Estimates for ideal, clean interfaces

zinc germanium arsenide (101)/copper gallium diselenide (101) interface; estimated r2SCAN+rVV10; work of separation 0.68 J/m²
LaCu2(10-11)/bismuth ferrite (11-20) interface; estimated r2SCAN+rVV10 (remark: this method failed a lab check: work of separation); work of separation 2.61 J/m²
fcc cobalt(111)/gallium(II) sulfide (0001) interface; estimated r2SCAN+rVV10 (remark: this method failed a lab check: work of separation); work of separation 0.75 J/m²
LuNiSb(110)/copper aluminum diselenide (101) interface; estimated r2SCAN+rVV10; work of separation 1.47 J/m²